{"compound": "MnMgIn2", "space_group": "P4/mmm", "method": "ML-r²SCAN", "dip reflectivity R_dip [%]": 63.3}
{"compound": "BaYGa2Al2", "space_group": "P-3m1", "method": "ML-r²SCAN", "dip reflectivity R_dip [%]": 39.4}
{"compound": "Sc3V7", "space_group": "C2/m", "method": "ML-r²SCAN", "dip reflectivity R_dip [%]": 50.6}
{"compound": "Sr20Al12In6Ga2CuNi3", "space_group": "I4/m", "method": "ML-r²SCAN", "dip reflectivity R_dip [%]": 49.1}
{"compound": "RhGe6Sb2", "space_group": "P-62m", "method": "ML-r²SCAN+rVV10", "dip reflectivity R_dip [%]": 61.2}
{"compound": "Y2TaSi3", "space_group": "P6/mmm", "method": "ML-r²SCAN", "dip reflectivity R_dip [%]": 44.2}
{"compound": "Sr3Fe2Ni8RhO25", "space_group": "R-3m", "method": "ML-r²SCAN+U", "dip reflectivity R_dip [%]": 21.6}
{"compound": "Hf4Ti3Mn7InCo3", "space_group": "P-1", "method": "ML-r²SCAN", "dip reflectivity R_dip [%]": 50.6}
{"compound": "Pt2PdB", "space_group": "Cmcm", "method": "ML-r²SCAN", "dip reflectivity R_dip [%]": 50.6}
{"compound": "Sr8VFeAg2Pt", "space_group": "P63/mmc", "method": "ML-r²SCAN", "dip reflectivity R_dip [%]": 44.4}
{"compound": "Zr4V2Ga2CoIr5", "space_group": "P4/mmm", "method": "ML-r²SCAN", "dip reflectivity R_dip [%]": 49.4}
{"compound": "Mn2Co6Ni21B24", "space_group": "I4/mmm", "method": "ML-r²SCAN", "dip reflectivity R_dip [%]": 45.1}
{"compound": "Sr2CoAuAl4", "space_group": "Amm2", "method": "ML-r²SCAN", "dip reflectivity R_dip [%]": 42.0}
{"compound": "BaZnAs2", "space_group": "I4/mmm", "method": "ML-r²SCAN", "dip reflectivity R_dip [%]": 17.7}
{"compound": "Ba3Sc7TeIr5", "space_group": "I4/mmm", "method": "ML-r²SCAN", "dip reflectivity R_dip [%]": 38.3}
{"compound": "Y2Mo", "space_group": "I4/mmm", "method": "ML-r²SCAN", "dip reflectivity R_dip [%]": 47.7}
{"compound": "Co8PdRh", "space_group": "Immm", "method": "ML-r²SCAN", "dip reflectivity R_dip [%]": 59.5}
{"compound": "Sc2Pt3Pd4", "space_group": "P31m", "method": "ML-r²SCAN", "dip reflectivity R_dip [%]": 51.0}
{"compound": "RhTe", "space_group": "P21/c", "method": "ML-r²SCAN", "dip reflectivity R_dip [%]": 47.3}
{"compound": "CoFe4Ga5", "space_group": "P4/mmm", "method": "ML-r²SCAN", "dip reflectivity R_dip [%]": 44.3}
{"compound": "SrMgPd", "space_group": "Pnma", "method": "ML-r²SCAN", "dip reflectivity R_dip [%]": 45.9}
{"compound": "TaNiIrPt", "space_group": "I-4m2", "method": "ML-r²SCAN", "dip reflectivity R_dip [%]": 48.2}
{"compound": "LaCaAuGa", "space_group": "F-43m", "method": "ML-r²SCAN", "dip reflectivity R_dip [%]": 52.9}
{"compound": "Mg8Ni2In", "space_group": "C2/m", "method": "ML-r²SCAN", "dip reflectivity R_dip [%]": 71.8}